Estimates for ideal, clean interfaces

We ran ML-predicted r²SCAN+rVV10 on YbHg (111) grown on WN (10-10) and found that its work of separation (WoS) is 1.82 J m⁻². We ran ML-predicted r²SCAN+rVV10 on CoSn (10-10) grown on CoPt (001) and found that its work of separation (WoS) is 3.99 J m⁻². When Zr₃Te (110) grown on TaN (10-10) [P-62m] is calculated with ML-predicted r²SCAN+rVV10, the work of separation (WoS) is 4.95 J m⁻². When Pm-3m ZrIr3(100) on Pnma Ca2Si(001) is calculated with ML-predicted r²SCAN+rVV10 (remark: this method failed a lab check: work of separation), the work of separation (WoS) is 3.71 J m⁻². We ran ML-predicted r²SCAN+rVV10 on RuAl₂ (001) grown on Y₂SiO₅ (11-1) and found that its work of separation (WoS) is 1.39 J m⁻². We ran ML-predicted r²SCAN+rVV10 on hexagonal MoS₂ (0001) grown on SrCu₂O₂ (100) and found that its work of separation (WoS) is 0.69 J m⁻². When Fm-3m Rh(110) on Cmcm HfSi2(021) is calculated with ML-predicted r²SCAN+rVV10, the work of separation (WoS) is 4.91 J m⁻². When Im-3m Mo(110) on Pm-3m CoGa(111) is calculated with ML-predicted r²SCAN+rVV10, the work of separation (WoS) is 4.78 J m⁻². We ran ML-predicted r²SCAN+rVV10 on CaMg₂As₂ (10-11) grown on Ag₂BaS₂ (10-11) and found that its work of separation (WoS) is 1.17 J m⁻². When VB (111) grown on ThTe (100) is calculated with ML-predicted r²SCAN+rVV10, the work of separation (WoS) is 3.67 J m⁻². When P63/mmc Pt2B(0001) on R-3c LaAlO3(10-14) is calculated with ML-predicted r²SCAN+rVV10 (remark: this method failed a lab check: work of separation), the work of separation (WoS) is 1.36 J m⁻². We ran ML-predicted r²SCAN+rVV10 on In (101) grown on Ag₂SeO₄ (001) (remark: this method failed a lab check: work of separation) and found that its work of separation (WoS) is 0.99 J m⁻².